K3Li2GaBr6 in C2/m, No. 12 was studied in ML-r2SCAN + SOC, where its k-linear spin-splitting coefficient of the valence band equals 0.0000 eV Å.
Within ML-r2SCAN+rVV10, F-43m GaSb(110) on F-43m ScPdSb(110) is found to have an interfacial dipole energy of 0.14 eV.
TbCo12B6 in R-3m, No. 166 was studied in ML-r²SCAN, where its bulk resistivity times mean free path along the axis where the product is largest equals 18.8 ×10⁻¹⁶ Ω m².
La3Ru2Sn3 in C2/m, No. 12 was studied in ML-r²SCAN, where its ε2 at 633 nm equals 20.1.